Rough figures, taken from calculations and perturbed at random

Calculations on the C_O-S_O complex in monoclinic hafnium oxide with approximate HSE06 (remark: C_O–S_O(+6) may not be converged; the host may rearrange around C_O(+6); C_O(+6) may not be converged; a level of C_O–S_O may be missing) yield a binding energy (positive if they attract) (C_O(+6) + S_O(0) → C_O–S_O(+6)) of 1.07 eV.

Calculations on Si on Ga's site next to interstitial H in zinc-blende GaP (F-43m) with approximate HSE06 yield a transition level above valence band (+2/0) of 0.82 eV.

With approximate HSE06, we obtain for Cl on O's site next to N on O's site in β-Ga2O3 (C2/m) a binding energy (positive if they attract) (between neutral defects) of 2.27 eV.

Calculations on Mg on Si's site next to Mg on Si's site in 4H-SiC (P63mc) with approximate HSE06 (remark: Mg_Si–Mg_Si can rearrange into a lower defect) yield a binding energy (positive if they attract) (Mg_Si(-1) + Mg_Si(0) → Mg_Si–Mg_Si(-1)) of -0.23 eV.

Calculations on the Al_Si-B_Si complex in Si (silicon) with approximate HSE06 yield a binding energy (positive if they attract) (Fermi level at the conduction band's bottom) of -0.02 eV.